Values estimated by a neural network for known or invented materials.

compound  symmetry  case  method  remark  result
amorphous Sb40Ge16Te44  -  -  ML-r²SCAN with HSE06's shift  a learned potential made the glass; this method failed a lab check  estimated Tauc gap 0.4 eV
glassy Nb0.73Si0.22Ti0.05O2.365  -  -  ML-r²SCAN  a learned potential made the glass  static dielectric constant 17
Ba1 Sb1 Zr1  I4/mmm  -  ML-r²SCAN  -  bulk modulus 42 GPa
B2 La1 O8 Rb1 Sc1  P1  at 300 K  ML-r²SCAN  -  isotopically pure lattice thermal conductivity 1.5 W/(m K)
Cu2 K1 Rb1 Te2  I-4  -  ML-r²SCAN+rVV10  -  bulk modulus 30 GPa
Pt(100) [Fm-3m]/NdS2(011) [P21/c] stack  -  -  ML-r²SCAN+rVV10 with HSE06 band edges  this method failed a lab check; 4f levels left out  electron barrier 0.2 eV
Cs1 F6 Na1 O1 W1  Cmc21  Ba substituting for Cs, in the growth that favours it most  ML-r²SCAN with HSE06 band edges  further charges may be stable  formation energy with Fermi level in mid gap -0.7 eV
Ca2 Cd1 N2  Cmc21  at 300 K  ML-r²SCAN+rVV10  -  isotopically pure lattice thermal conductivity 6 W/(m K)
Hf2S(0001) [P63/mmc]/ZnGeO3(0001) [R-3] stack  -  -  ML-r²SCAN+rVV10 with HSE06 band edges  this method failed a lab check  electron barrier -0.2 eV
C10H9NO6Zn  P-1  -  ML-r²SCAN+rVV10  -  hole mass 11 m_e
Be1 C1 N2  I-42d  interstitial Be diffusion, ion charge: 2, path: the easiest  ML-HSE06 on a learned potential's paths  -  migration barrier 0.5 eV
CeMg2Si2-type BaPd2As2  -  -  ML-r²SCAN  -  plasma frequency 4.2 eV
Ba4Na5Sr6Re5N20  P21/m  -  ML-DD-r²SCANH with spin-orbit coupling  -  estimated band gap 3.5 eV
Al1 La5 Mg4  P4/mmm  -  ML-r²SCAN  -  bulk modulus 37 GPa
crystalline Mo3TaN4 on amorphous ZrO2 with 7 O/nm² between them  -  -  ML-r²SCAN  a learned potential made the glass  unrelaxed work of separation 3.9 J/m²
F6 Ga1 Sc1  R-3  (0001) surface plane, from the bulk band edges  ML-r²SCAN+U  -  ionization potential 11.5 eV